Surrogate-model predictions

At the ML-estimated HSE06 level, a nickel atom at an interstitial site beside a carbon atom occupying a zirconium site in monoclinic ZrO2 (remark: shallow levels aren't counted) shows a transition level above valence band (+4/+3) of 0.28 eV.
At the ML-estimated HSE06 level, interstitial Cu next to interstitial Mn in β-SiC shows a binding energy when E_F lies at the valence band's top of -0.59 eV.